Crystal  Space group  Theory  Remark  Result
ordered Hf<sub>1.5</sub>Zr<sub>0.5</sub>Au  P4mm  ML-r²SCAN  -  bulk elastic modulus 138 GPa
In (001)/ML InSe junction  -  ML-r²SCAN+rVV10 with HSE06 band edges  this method failed a lab check  Φ<sub>Bn</sub> 0.14 eV